Predictions of a model fitted to DFT for possibly hypothetical materials:

## Sm2GeAl2 (P4/mbm)
ML-r²SCAN results
free-carrier plasma frequency: 2.9 eV

## HfRh3/Si(110) Schottky contact, with Ba segregation
ML-r²SCAN with HSE06 band edges results
remark: this method failed a lab check
electron Schottky barrier: 0.6 eV

## CaY2Zn3 (Cmcm)
ML-r²SCAN results
resistivity ρ at 300 K: 69 micro-ohm cm

## V4Bi2O (I4/mmm)
ML-r²SCAN+rVV10 results
predicted VBM–CBM gap: 0.0 eV

## cupric nitrate (P-1)
ML-r²SCAN+U and HSE06 results
total (electronic + ionic) dielectric constant: 4.8

## Ga2Si2O7 (I41)
ML-HSE06 with spin-orbit coupling where it matters, over all directions results
average electron effective mass: 0.4 m₀

## PtSn/GaAs(110) Schottky contact
ML-r²SCAN with HSE06 band edges results
remark: this method failed a lab check
electron Schottky barrier: 0.8 eV

## Tl3BTe3 (P21/m), Te-on-Tl antisite (TeTl)
ML-r²SCAN+rVV10 with HSE06 band edges results
remark: further charges may be stable
(0/1+) defect level above the top of the valence band: 0.6 eV

## Fm-3m KCl(100)/R-3m Cs2O(0001) interface
ML-r²SCAN+rVV10 with HSE06 band edges results
E_v(KCl) - E_v(Cs2O): -5.0 eV

## Ca2MgO4 (I41/amd)
ML-r²SCAN results
formation energy from the elements: -2.6 eV per atom

## ordered Zn0.8Mg0.2O (C2/c)
ML-r²SCAN results
bulk modulus B: 158 GPa

## (110)-oriented scandium orthoarsenate surface (I41/amd), from the bulk band edges
ML-HSE06 results
ionization potential: 9.4 eV